Estimates, from a fitted model

# ML-estimated compression modulus [GPa]; ML-estimated formation enthalpy [eV/atom]; ML-estimated volume per atom [Å³]; ML-estimated melting temperature T_m [kelvin]
Y0.97Hf0.03 is 42.1, -0.08, 32.9, 1700
YAl2Mo4 is 161, -0.23, 17.06, 1900
CaBe0.8Fe0.2F4 is 70, -3.75, 12.37, 1100
Re0.45Mo0.55C is 389, -0.16, 10.18, 2600
SrCs2H4 is 13.1, -0.42, 25.7, 810
Al4BaI6O22 is 37.0, -1.45, 14.81, 940
Ca2O (R-3m) is 41.5, -2.14, 24.7, 1700
Bi(GaS2)3 is 36.1, -0.74, 22.8, 1200
KLa4Si8C3N13 is 129, -1.32, 13.16, 1900
LuAl3B4O12 is 195, -3.16, 8.88, 1600
TaGe is 185, -0.33, 16.71, 1900
Cr5Sb is 117, 0.00, 13.62, 1500
Si13C2 is 114, 0.02, 16.96, 1500
Ba2Co2NiO2S2 is 71, -1.58, 17.51, 1600
GdPdO3 is 167, -2.22, 12.20, 1700
Li3N2 is 56, -0.47, 9.04, 1000
Bi1.74Sb0.26Te3 is 36.6, -0.15, 33.4, 860
TlPb5Br11 is 20.7, -0.96, 31.3, 650
MnBiRh is 95, -0.23, 20.2, 1200
NaCdMg2F7 is 73, -3.31, 12.12, 1200
NiAg (Pm-3m) is 135, 0.16, 13.91, 1300
Te4Sn5Se is 40.7, -0.32, 30.8, 1000
ScAlCu2 is 107, -0.41, 14.83, 1400
BaDy2MnIn2O8 is 141, -2.82, 13.87, 1900